Rough figures, taken from calculations and perturbed at random

Formula & Symmetry & Case & Functional & Remark & Result \\
\hline
rutile SnO2 & P42/mnm & Al on Sn's site next to N on O's site & approximate HSE06 & the host may rearrange around Al_Sn–N_O(0) & neutral binding energy 0.7 eV \\
HfSiO4 & I41/amd & F_O-La_Hf pair & approximate HSE06 & the host may rearrange around F_O–La_Hf(-2); the host may rearrange around F_O(-1) & complex binding energy, F_O(-1) + La_Hf(-1) → F_O–La_Hf(-2) -0.14 eV \\
wurtzite AlN & P63mc & O_N-V_Al pair & approximate HSE06 & v_Al can rearrange into a lower defect & energy gain upon O_N(+1) + v_Al(-1) → O_N–v_Al(0) 1.88 eV \\
beta-Si3N4 & P63/m & extra, interstitial O atom beside a C_Si substitution & approximate HSE06 & C_Si–O_i can rearrange into a lower defect; the host may rearrange around O_i(-2) & binding energy (positive if they attract) (C_Si(0) + O_i(-2) → C_Si–O_i(-2)) 0.94 eV \\
silicon & - & B_Si substitutional defect in the first coordination shell of Al at a site normally held by Si & approximate HSE06 & Al_Si–B_Si(0) may not be converged & binding energy with the Fermi level at the valence band's top 0.6 eV \\
α-quartz SiO2 & - & Ge on Si's site next to interstitial Li & approximate HSE06 & the host may rearrange around Li_i(-1) & fixed-charge binding energy for Ge_Si(0) + Li_i(-1) → Ge_Si–Li_i(-1) 2.7 eV \\
polar orthorhombic HfO2 & - & Al substituting for Hf and the Zr-on-Hf substitution on neighbouring sites & approximate HSE06 & - & neutral-state association energy -0.09 eV \\
zincite (ZnO) & - & Si on Zn's site next to Sn on Zn's site & approximate HSE06 & - & binding energy with pair and constituents neutral 0.39 eV \\
baddeleyite (ZrO2) & - & O_i-O_i complex & approximate HSE06 & - & binding energy (positive if they attract) (O_i(-2) + O_i(-2) → O_i–O_i(-4)) 0.13 eV \\
2H-WS2 & P63/mmc & C_S-Re_W complex & approximate HSE06 & the donor level of Re_W is probably too deep & binding energy evaluated at mid-gap 1.01 eV \\
wurtzite GaN & - & manganese substituting for gallium next to a nitrogen interstitial & approximate HSE06 & - & fixed-charge binding energy (q = -1) 1.38 eV \\
3C-SiC & - & complex of B replacing a C atom and B substituting for Si & approximate HSE06 & - & binding energy of the complex formed via B_C(+1) + B_Si(0) → B_C–B_Si(+1) 1.46 eV \\
fluorite CaF2 & - & nearest-neighbor pair of a F interstitial and interstitial F & approximate HSE06 & - & energy lowering upon pairing, F_i(-1) + F_i(0) → F_i–F_i(-1) -0.33 eV \\
Si2N2O & Cmc21 & Al substituting for Si as a nearest neighbour of N at a site normally held by O & approximate HSE06 & - & energy lowering upon pairing, Al_Si(0) + N_O(0) → Al_Si–N_O(0) 0.33 eV \\
θ-Al2O3 & - & fluorine atom occupying an oxygen site next to fluorine on the oxygen site & approximate HSE06 & - & charge-conserving binding energy for F_O(-1) + F_O(0) → F_O–F_O(-1) 1.13 eV \\
zinc-blende GaSb & - & first-neighbour pair formed by one Be atom in place of a host Ga atom and a vacant Ga site & approximate HSE06 & - & fixed-charge binding energy for Be_Ga(-1) + v_Ga(-1) → Be_Ga–v_Ga(-2) -0.19 eV \\
rhombohedral perovskite LaAlO3 & - & V_La-H_i pair & approximate HSE06 & the host may rearrange around v_La–H_i(0) & binding energy (positive if they attract) (between neutral defects) 6.91 eV \\
zinc-blende GaAs & - & As on Ga's site next to B on Ga's site & approximate HSE06 & - & binding energy with pair and constituents neutral -0.25 eV \\
Cu2O & Pn-3m & vacancy of Cu next to interstitial H & approximate HSE06 & - & pair binding energy (v_Cu(-1) + H_i(+1) → v_Cu–H_i(0)) 2.77 eV \\
cubic Sc2O3 & Ia-3 & Zr on Sc's site next to Zr on Sc's site & approximate HSE06 & - & binding energy (positive if they attract) (between neutral defects) 0.8 eV \\
Hf0.5Zr0.5O2 in hafnia's polar orthorhombic form, with Hf and Zr in alternate (001) planes & - & nearest-neighbor pair of a V_O vacancy and substitutional aluminum on the zirconium sublattice & approximate HSE06 & - & neutral complex dissociation energy 3.76 eV \\
C & Fd-3m & one N atom in place of a host C atom in the first coordination shell of the H interstitial & approximate HSE06 & - & binding energy with pair and constituents neutral 3.97 eV \\
hexagonal La2O3 & - & one Si atom in place of a host La atom immediately neighbouring F on the O sublattice & approximate HSE06 & a level of F_O(0) may be missing & binding energy with pair and constituents neutral 0.82 eV \\
crystalline InGaZnO4, with Ga and Zn ordered in rows & - & F on the O site next to a Li_Zn substitution & approximate HSE06 & - & binding energy at E_F = the conduction band's bottom 0.73 eV \\